These calculated values have been blurred a little, so none is exact.

Applied to the HgCdTe₂ (112) (P-4m2) [zincblende (110)]/RbSmSe₂ (10-14) (R-3m) heterojunction (remark: 4f levels left out), approximate r2SCAN+rVV10 with HSE06 band edges gives the valence-band edge of HgCdTe₂ above that of RbSmSe₂ as about 0.6 eV.
System: P212121 BaSiO3(001) on R-3m KYS2(10-14); functional: approximate r2SCAN+rVV10 with HSE06 band edges; valence-band edge of BaSiO₃ above that of KYS₂: -2.17 eV.
Estimated valence-band edge of InGaP₂ above that of BaTiO₃ for the InGaP₂ (100) (P-4m2) [zincblende (110)]/BaTiO₃ (11-20) (R3m) heterojunction (approximate r2SCAN+rVV10 with HSE06 band edges): about 3.5 eV.
Checked the approximate r2SCAN+rVV10 with HSE06 band edges valence-band edge of PtO₂ above that of SrMg₂Bi₂ for Pnnm PtO2(100) on P-3m1 SrMg2Bi2(10-11) and got -1.37 eV.
The approximate r2SCAN+rVV10 with HSE06 band edges valence-band edge of Ca₂SiO₄ above that of NaErS₂ for the Ca₂SiO₄ (100) (Pnma)/NaErS₂ (0001) (R-3m) heterojunction (remark: 4f levels left out) is about -1.61 eV.
Note that the approximate r2SCAN+rVV10 with HSE06 band edges valence-band edge of Na₃P above that of CdF₂ for the Na₃P (10-10) (P6₃/mmc)/CdF₂ (111) (Fm-3m) heterojunction is about 5.1 eV.
The valence-band edge of Ba₂SnO₄ above that of MgSe that approximate r2SCAN+rVV10 with HSE06 band edges assigns to I4/mmm Ba2SnO4(001) on Fm-3m MgSe(100) is about -1.58 eV.
If you need the valence-band edge of SiO₂ above that of LaAlO₃ for I-42d SiO2(110) on Pm-3m LaAlO3(110), approximate r2SCAN+rVV10 with HSE06 band edges gives -1.72 eV.
For the BaTiO₃ (010) (Amm2)/SrY₂O₄ (001) (Pnma) heterojunction, approximate r2SCAN+rVV10 with HSE06 band edges gives the valence-band edge of BaTiO₃ above that of SrY₂O₄ as -0.03 eV.
The approximate r2SCAN+rVV10 with HSE06 band edges functional places the valence-band edge of MgRh₂O₄ above that of InGaAs₂ for Fd-3m MgRh2O4(110) on P-4m2 InGaAs2(100) [zincblende (110)] at -1.3 eV.
At the approximate r2SCAN+rVV10 with HSE06 band edges level, the valence-band edge of CuGaSe₂ above that of Sr₂Ta₂O₇ for the CuGaSe₂ (110) (I-42d)/Sr₂Ta₂O₇ (010) (Cmcm) heterojunction is 3.13 eV.
The entry for the YScO₃ (001) (Pnma)/Cu₃NbSe₄ (110) (P-43m) heterojunction records the approximate r2SCAN+rVV10 with HSE06 band edges valence-band edge of YScO₃ above that of Cu₃NbSe₄ as -1.74 eV.
[approximate r2SCAN+rVV10 with HSE06 band edges] The valence-band edge of TiS₃ above that of ScAlCO for P21/m TiS3(001) on R-3m ScAlCO(01-12) is -0.37 eV.
For reference, the approximate r2SCAN+rVV10 with HSE06 band edges valence-band edge of Ta₃N₅ above that of BaTiSi₃O₉ for Cmcm Ta3N5(110) on P-6c2 BaTiSi3O9(11-20) is 2.77 eV.
Question: For I-42d CuAlS2(110) on P2/c ScTaO4(110), what is the valence-band edge of CuAlS₂ above that of ScTaO₄ in approximate r2SCAN+rVV10 with HSE06 band edges? Answer: about 2.47 eV.
For the GeTe (11-20) (R3m)/Ba₂SnO₄ (001) (I4/mmm) heterojunction, the valence-band edge of GeTe above that of Ba₂SnO₄ expected from approximate r2SCAN+rVV10 with HSE06 band edges is about 2.80 eV.
The approximate r2SCAN+rVV10 with HSE06 band edges result for the valence-band edge of NaInSe₂ above that of ScAlN₂ of the NaInSe₂ (10-14) (R-3m)/ScAlN₂ (110) (Pmc2₁) [wurtzite (10-10)] heterojunction is -0.46 eV.
